Ag$_{3}$S$_{2}$SbSe$_{2}$ [C2, no. 5], W substituting for Sb by ML-HSE (remark: further charges may be stable) => trap level E$_{t}$ − E$_{v}$ (0/+1) 0.99 eV
MgN$_{10}$Si$_{7}$ [Pc, no. 7], antisite N on the Si sublattice by ML-HSE (remark: further charges may be stable) => trap level E$_{t}$ − E$_{v}$ (0/+1) 1.31 eV